Learned estimates of DFT results for known or invented materials.

Calculations on amorphous As12Si15S50Te23 with ML-r²SCAN+D3 (remark: a learned potential made the glass) yield a ΔE_form of -0.26 eV atom⁻¹.
Calculations on Hg migration by the interstitial mechanism in HgSbAs (space group C2/m) (path: the easiest) with ML-r²SCAN+rVV10 on a learned potential's paths yield a migration energy of 0.27 eV.
With ML-r²SCAN+rVV10 with HSE06 band edges, we obtain for the GdScO3 (001)/SrBi2Ta2O9 (100) heterointerface (remark: 4f levels left out) a valence band discontinuity ΔEv (positive if higher in GdScO3) of 0.21 eV.
With an ML model of a dielectric-dependent hybrid with spin–orbit coupling, we obtain for the PbZrO3/SrxPb1−xZrO3 (x = 0.5) interface on NdScO3(001) (remark: this method failed a lab check) a conduction band discontinuity ΔEc (positive if higher in Sr0.5Pb0.5ZrO3) of 0.81 eV.
Calculations on amorphous Ga20Ge17Sb53Se10 with ML-r²SCAN with HSE06's shift (remark: a learned potential made the glass; this method failed a lab check) yield an estimated E_Tauc of 0.27 eV.
Calculations on magnesium tungsten hydride (Mg4WH6) (space group R-3c) (at 300 K) with ML-r²SCAN yield an isotopically pure lattice thermal conductivity of 4.5 W m-1 K-1.
With ML-r²SCAN, we obtain for Ni2Pd2H (space group P4/mmm) an intrinsic resistivity at 300 K of 6.7 μΩ cm.
With ML-r²SCAN+rVV10, we obtain for Mg2Se2S (space group R-3m) an estimated band gap of 1.25 eV.
Calculations on monolayer BiOCl on Mg(0001) with ML-r²SCAN+rVV10 with HSE06 band edges (remark: this method failed a lab check) yield an electron Schottky barrier of -0.46 eV.
With ML-DD-RSH-CAM, we obtain for Li(Ca) in calcium zinc arsenide (CaZn2As2) (space group P-3m1) (remark: further charges may be stable) a (-1/0) charge transition level above the VBM of 0.01 eV.
With ML-r²SCAN+rVV10, we obtain for Rb3HBrCl (space group P2_1/m) a hole effective mass mp* of 12.6 m_e.
With ML-r²SCAN, we obtain for Ca2AgTeO6 (space group P1) a formation enthalpy of -1.85 eV atom⁻¹.
Calculations on the diamond (100)–VCoSi interface with ML-r²SCAN with HSE06 band edges (remark: this method failed a lab check) yield an electron Schottky barrier of 4.00 eV.
With ML-r²SCAN+rVV10, we obtain for glassy 66.7SiO2·19.3Al2O3·10.7La2O3·3.3P2O5 (remark: a learned potential made the glass) a density of 3.21 g cm⁻³.
With ML-r²SCAN with hybrid band edges, we obtain for Hf0.6Ta0.4O2.2 deposited on Si (remark: a learned potential made the glass; this method failed a lab check) a conduction-edge offset (Hf0.6Ta0.4O2.2 relative to Si) of 1.02 eV.
With ML-r²SCAN+U, we obtain for indium copper magnesium fluoride (InCuMgF6) (space group P312) (at 300 K) an isotopically pure lattice thermal conductivity of 2.57 W m-1 K-1.
Calculations on MnNb7Sn3Ru (space group Imm2) with ML-r²SCAN yield a bulk elastic modulus of 163 GPa.
With ML-r²SCAN+rVV10, we obtain for glassy Ge24As34Sb15Te27 (remark: a learned potential made the glass) a per-atom formation energy of 0.09 eV atom⁻¹.
Calculations on tantalum indium carbide (Ta2InC) (space group P6_3/mmc) with ML-r²SCAN yield a bulk elastic modulus of 187 GPa.
With ML-r²SCAN+rVV10, we obtain for Cmc21 Sr2Nb2O7(010) on Fm-3m LaMg3(100) (remark: this method failed a lab check) a W_sep of 1.52 J m-2.
Calculations on non-crystalline Fe58Ni16Si26 with ML-r²SCAN (remark: a learned potential made the glass) yield a per-atom formation energy of -0.13 eV atom⁻¹.
With ML-r²SCAN+rVV10, we obtain for Rb3Rh2Cl9 (space group P63/mmc) (at 300 K) an isotopically pure lattice thermal conductivity of 0.60 W m-1 K-1.
With ML-r²SCAN, we obtain for non-crystalline Mo80Zr20 (remark: a learned potential made the glass; the modulus is about 15% above a fully relaxed glass's) a modulus of elasticity in tension of 128 GPa.
Calculations on BaSnO3/LaAl0.5In0.5O3 on SrTiO3(001) with an ML model of a dielectric-dependent hybrid with spin–orbit coupling (remark: this method failed a lab check) yield a valence band discontinuity ΔEv (positive if higher in BaSnO3) of -0.52 eV.
Calculations on CaMnZn4AsP3 (space group P2_1/c) with ML-HSEsol yield an optical dielectric constant of 10.9.
With ML-HSE06, we obtain for S(N) in N (space group Fd-3m) (remark: further charges may be stable) a (0/+1) charge transition level above the VBM of 3.94 eV.
Calculations on the Pt3Tl–ZrO2 interface with ML-r²SCAN (remark: a learned potential made the glass; this method failed a lab check) yield an effective metal work function of 4.68 eV.
With ML-r²SCAN+rVV10, we obtain for intermetallic Ag5Au (space group P4/mmm) a free-carrier plasma frequency of 8.46 eV.
Calculations on glassy 48.6HfO2·43.2ZrO2·8.1Al2O3 with ML-r²SCAN with HSE06's shift (remark: a learned potential made the glass; this method failed a lab check) yield an estimated E_Tauc of 5.28 eV.
With ML-r²SCAN+rVV10, we obtain for the Ni3P (110)/CuAu (001) interface (remark: this method failed a lab check) a W_sep of 3.08 J m-2.
Calculations on glassy In48Te35Se17 with ML-r²SCAN+rVV10 (remark: a learned potential made the glass) yield a per-atom formation energy of -0.37 eV atom⁻¹.
With ML-HSE06, we obtain for calcium strontium telluride (Ca5SrTe6) (space group P312) an optical dielectric constant of 5.72.